ML-r2SCAN meta-GGA gives a (110)-oriented RaP2O6 surface (No. 14) an ionization potential of 6.76 eV.
ML-r2SCAN meta-GGA predicts that a (110)-oriented SrBrF5 surface (No. 2) has an ionization potential of 7.80 eV.
ML-r2SCAN meta-GGA gives a (11-2)-oriented TiGaCsO4 surface (No. 8) an ionization potential of 5.99 eV.
ML-r2SCAN+U predicts that a (210)-oriented Mo3Fe2V4CaO18 surface (No. 2) has an ionization potential of 5.26 eV.
ML-r2SCAN meta-GGA predicts that a (113)-oriented AgLaMg2F8 surface (No. 123) has an ionization potential of 6.15 eV.
ML-r2SCAN+rVV10 predicts that a (11-20)-oriented Rb3Cs3B2As2P2 surface (No. 160) has an ionization potential of 2.34 eV.
ML-r2SCAN+rVV10 predicts that a (110)-oriented Ga3ScC3 surface (No. 62) has an ionization potential of 4.27 eV.
ML-r2SCAN+rVV10 gives a (01-12)-oriented Al7ScO12 surface (No. 148) an ionization potential of 6.49 eV.
ML-r2SCAN+U gives a (311)-oriented GaAl3Be4Te4As4 surface (No. 16) an ionization potential of 5.52 eV.
ML-DFT (PBEsol) gives a (101)-oriented Ta12AuLu3O36 surface (No. 6) an ionization potential of 7.00 eV.
ML-r2SCAN+rVV10 predicts that the (11-20) surface of ZnGaPTe (R3m) has an ionization potential of 5.32 eV.
ML-r2SCAN+rVV10 predicts that the (010) surface of Pr2NCl2F (Ibam) (remark: 4f levels left out) has an ionization potential of 6.18 eV.
ML-r2SCAN meta-GGA predicts that a (0001)-oriented CaTa2O11P2 surface (No. 166) has an ionization potential of 6.20 eV.
ML-DFT (PBEsol) predicts that the (111) surface of HgGa2S4 (Fd-3m) has an ionization potential of 5.74 eV.
ML-r2SCAN+rVV10 predicts that a (11-20)-oriented CdZnSeS surface (No. 160) has an ionization potential of 6.02 eV.
ML-r2SCAN+rVV10 predicts that the (10-1) surface of Na3LiSi2Te6 (P-1) has an ionization potential of 4.76 eV.
ML-r2SCAN meta-GGA predicts that a (101)-oriented AlLaN2 surface (No. 62) has an ionization potential of 2.97 eV.
ML-r2SCAN meta-GGA gives the (100) surface of Y2HfGeTe6 (C2/m) an ionization potential of 5.26 eV.
ML-r2SCAN+rVV10 predicts that a (201)-oriented Na6SbN surface (No. 67) has an ionization potential of 2.52 eV.
ML-r2SCAN meta-GGA gives a (110)-oriented CaCs2Cl4 surface (No. 55) an ionization potential of 6.03 eV.
ML-r2SCAN meta-GGA predicts that a (001)-oriented thulium sesquisulfide surface (No. 10) (remark: 4f levels left out) has an ionization potential of 6.34 eV.
ML-r2SCAN meta-GGA predicts that a (010)-oriented Al5Ga2AsO12 surface (No. 2) has an ionization potential of 6.44 eV.
ML-r2SCAN meta-GGA predicts that a (001)-oriented GeMn2O4 surface (No. 141) has an ionization potential of 4.95 eV.
ML-r2SCAN meta-GGA predicts that a (010)-oriented LGSe surface (No. 29) has an ionization potential of 6.27 eV.